ML estimates for materials that may not exist (not calculations):

* Ra₂SrNb₂VF₉ (P2/c): ML-DFT (r2SCAN) energy of formation -3.29 eV/atom
* TiH2 on Si(110), with segregated B: ML-DFT (r2SCAN) interface energy 0.86 J/m²
* orthorhombic CaSO₄(100)/cubic BaSe(100): ML-r²SCAN+rVV10 with HSE06 band edges valence offset (film less substrate) -3.62 eV
* crystalline Hf₃NbC₄ on an amorphous ZrO₂ substrate: ML-DFT (r2SCAN) (remark: a learned potential made the glass) unrelaxed work of separation 2.09 J/m²
* Mg₃SrS₄ (Pm3̄m), Gd-on-Sr substitution (Gd_Sr): ML-hybrid DFT (HSE06) (remark: further charges may be stable; 4f levels left out) transition level above valence band (+1/0) 3.19 eV
* MoNi₃ (I4/mmm): ML-DFT (r2SCAN) bulk modulus 256 GPa
* amorphous Zr57Zn23In20 oxide: ML-r²SCAN+rVV10 (remark: a learned potential made the glass) formation energy -2.94 eV/atom
* tetragonal Ga₂AsP(100) [zincblende (110)]/tetragonal ZnF₂(100): ML-r²SCAN+rVV10 with HSE06 band edges valence offset (film less substrate) 4.61 eV
* amorphous SiO₂/HfO₂ with a dipole layer of Yb oxide: ML-DFT (r2SCAN) (remark: a learned potential made the glass; this method failed a lab check; the HfO2 is largely crystalline) threshold shift -0.253 V
* wurtz-stannite AgCd₂GaS₄(100) contacted by face-centered cubic Au(100): ML-r²SCAN+rVV10 with HSE06 band edges (remark: this method failed a lab check) electron barrier 0.86 eV
* Td-MoTe₂ contact to single-layer MoSSe (S side down): ML-r²SCAN+rVV10 unrelaxed work of separation 0.28 J/m²
* amorphous Ge₉Se₈₂Te₉: ML-r²SCAN+rVV10 (remark: a learned potential made the glass) density 4.37 g/cm³